Properties predicted by machine learning for known or invented materials (not simulated directly):

With ML-r2SCAN+rVV10, we obtain for Ba6 Bi3 K1 Mg1 Te3 (space group R3, no. 146) a bulk elastic modulus of 26.7 GPa.
With ML-r2SCAN, we obtain for Ge1 P4 Sn1 Zn2 (space group I$\bar{4}$, no. 82) a bulk elastic modulus of 78 GPa.
Calculations on Cr1 Rh1 Ru1 Zn1 (space group F$\bar{4}$3m, no. 216) with ML-r2SCAN yield a bulk elastic modulus of 213 GPa.
With ML-r2SCAN, we obtain for Cu2 O6 Ru1 (space group Pbcn, no. 60) a bulk elastic modulus of 156 GPa.
Calculations on Au2 Ni1 Rh1 (space group P4mm, no. 99) with ML-r2SCAN yield a bulk elastic modulus of 175 GPa.
Calculations on V4GaAlN2 (space group P-6m2) with ML-r2SCAN yield a bulk elastic modulus of 173 GPa.
Calculations on Co1 Cu4 Mn6 Ta6 Th1 (space group F$\bar{4}$3m, no. 216) with ML-r2SCAN yield a bulk elastic modulus of 156 GPa.
Calculations on HfZr4C4 (space group P-1) with ML-r2SCAN yield a bulk elastic modulus of 191 GPa.
With ML-r2SCAN, we obtain for C4 La4 N6 Ni4 Sr1 (space group P1, no. 1) a bulk elastic modulus of 120 GPa.
Calculations on La3MoS6 (space group P21/c) with ML-r2SCAN+rVV10 yield a bulk elastic modulus of 77 GPa.
With ML-PBEsol, we obtain for B2 C3 N12 P1 Ti12 (space group C2/m, no. 12) a bulk elastic modulus of 260 GPa.
With ML-r2SCAN, we obtain for Hf1 N1 Zr4 (space group Im$\bar{3}$m, no. 229) a bulk elastic modulus of 124 GPa.
Calculations on Cu3 S4 Ti1 (space group P$\bar{4}$3m, no. 215) with ML-r2SCAN yield a bulk elastic modulus of 36.6 GPa.
With ML-r2SCAN, we obtain for ZrTa(PO4)3 (space group R3c) a bulk elastic modulus of 101 GPa.
With ML-r2SCAN, we obtain for Ag23 Au2 Ca4 Mg10 (space group P6$_{3}$/mmc, no. 194) a bulk elastic modulus of 70 GPa.
Calculations on Ti4CdGa5Sb4Se9 (space group R3m) with ML-r2SCAN yield a bulk elastic modulus of 43.7 GPa.
With ML-r2SCAN, we obtain for Ca2 Mg1 Pr9 Zr6 (space group P2$_{1}$, no. 4) a bulk elastic modulus of 39.2 GPa.
Calculations on Ba1 Cu5 Ga4 O12 (space group P4/m, no. 83) with ML-r2SCAN yield a bulk elastic modulus of 136 GPa.
With ML-r2SCAN+rVV10, we obtain for Ac8 Mg3 Se16 Zn1 (space group P$\bar{4}$m2, no. 115) a bulk elastic modulus of 57 GPa.
Calculations on Ag8 Al4 Ce2 Fe3 Y1 (space group P3m1, no. 156) with ML-r2SCAN yield a bulk elastic modulus of 87 GPa.
With ML-r2SCAN+rVV10, we obtain for Ba2 Cs1 I5 (space group P2$_{1}$/c, no. 14) a bulk elastic modulus of 18.1 GPa.
With ML-r2SCAN, we obtain for Co2 Cr16 Ru3 Ta18 Ti1 (space group P2/m, no. 10) a bulk elastic modulus of 234 GPa.
With ML-r2SCAN, we obtain for Au2 In4 Pt1 (space group P$\bar{1}$, no. 2) a bulk elastic modulus of 87 GPa.
Calculations on Al1 S6 Sc1 Y2 (space group R3, no. 146) with ML-r2SCAN yield a bulk elastic modulus of 82 GPa.